# Properties predicted by machine learning for materials that may not exist (not simulated directly)

crystal & symmetry & case & method & remark & result \\
\hline
Cmce phosphorus (010)/Pm-3m cesium lead bromide (100) interface & - & - & ML-r2SCAN+rVV10 & this method failed a lab check & separation work 0.3 J/m2 \\
monoclinic Nb2ScYO8(001) slab & C2/m & from the bulk band edges & ML-r²SCAN & - & IP 6.2 eV \\
triclinic SrTi2H4C4O7 & P-1 & - & ML-HSE & - & estimated band gap 3.4 eV \\
triclinic Ta3Lu2K9As10 & P1 & temperature: 300 & ML-r²SCAN & - & lattice contribution to the thermal conductivity at room temperature (directional average, single isotope per element, r2SCAN + BTE) 0.6 W/mK \\
amorphous Si63Al37 oxynitride with 12% N & - & - & an ML model of a learned potential & - & volumetric mass density 2.5 g/cm³ \\
In0.375Ga0.625As0.8125Sb0.1875/Cd0.1875Mg0.8125S0.125Se0.875 on InP(001) & - & - & ML-HSE06 + SOC & this method failed a lab check & VBO (In0.375Ga0.625As0.8125Sb0.1875 − Cd0.1875Mg0.8125S0.125Se0.875) 1.8 eV \\
orthorhombic OsMg2La3(150) slab & Cmmm & - & ML-r²SCAN & - & vacuum work function 2.8 eV \\
triclinic Sn17Ti5Bi2O48 & P1 & V_O^{×}, under oxygen-rich conditions & ML-r²SCAN & - & formation enthalpy 1.3 eV \\
Ca2BiTeO3F5 & Pmm2 & O vacancy & ML-r2SCAN+rVV10 with HSE06 band edges & further charges may be stable & acceptor level (0/1-) above Ev 3.8 eV \\
tetragonal AcCeSbO2 & I4mm & - & ML-r²SCAN & - & ΔEf -2.9 eV atom⁻¹ \\
tetragonal La3Gd5Si2Pd2 & P4/mmm & - & ML-r²SCAN & - & compression modulus 55 GPa \\
triclinic C8H10Mg2N4O10S & P-1 & - & ML-r2SCAN+rVV10 & - & conduction-band effective mass 11 mₑ \\
germanium dioxide (110) (rutile type)/tin (100) interface & - & - & ML-r2SCAN+rVV10 with HSE06 band edges & - & electron Schottky barrier 0.5 eV \\
aluminium diboride-structured scandium diboride (10−11)/gold (111) interface & - & - & ML-r2SCAN+rVV10 & this method failed a lab check & ideal work of separation (W_sep) 2.8 J/m2 \\
triclinic W2CuTbO8(100) slab & P-1 & - & ML-r²SCAN & 4f levels left out & IP 5.3 eV \\
rhombohedral Ni9LaCa5(11-20) slab & R3m & - & ML-r²SCAN & - & specific surface energy 1.1 J/m2 \\